Estimates, from a fitted model

Table. ML-estimated volume per atom [Å³/atom].
Ca3Mg0.95Cu0.05O4 = 12.64
Ba2MnCu2(SO)2 = 17.56
Cu2Hg2OF6 = 13.03
GdH5O8Se2 = 11.51
K2O7P2Pd = 15.28
As3Co5Dy (Pnma) = 13.83
BaFe2DyO6 = 12.12
IrH7C3PO = 10.45
PrRu4Si12 = 14.85
iodine(I) fluoride = 25.2
B4F4GeH8 (P-42_1c) = 10.55
H2K2MoS5 = 23.2
F7SmTi = 14.87
AlCo4CuS8 (F-43m) = 15.63
TlZnAs2HF14 = 13.80
PtTaTe5 = 27.1
Cd0.8Ni0.2S = 22.3
AlB2O12Y5 = 12.38
AgH5Ir3 = 9.10
Li2CrH12Se2S14 = 16.55
LiScAs2Se7 = 24.8
As4CdPd = 21.0
K3Se4V = 31.2
AsH4InO6 = 10.43